Within ML-r2SCAN+rVV10, La6Ga2SiSe14 [P3] is found to have a B_0 of 56 GPa.

Ca6Cu2Si7 [C2/m, #12] was studied in ML-r²SCAN, where its B_0 equals 63 GPa.

ScZr2N3F2 [Cmcm, #63] was studied in ML-r²SCAN, where its B_0 equals 142 GPa.

Within ML-r²SCAN, ErZnIn [P63/mmc] is found to have a B_0 of 74 GPa.

Pd5PbP [P4/mmm, #123] was studied in ML-r²SCAN, where its B_0 equals 157 GPa.

Within ML-r2SCAN+rVV10, Ba3Sn2 [I4/mmm, #139] is found to have a B_0 of 25 GPa.

Within ML-r²SCAN, BaFe [Cmcm, #63] is found to have a B_0 of 18 GPa.

Within ML-r²SCAN, Sr4Al2Zn7Pt7 [Cm, #8] is found to have a B_0 of 86 GPa.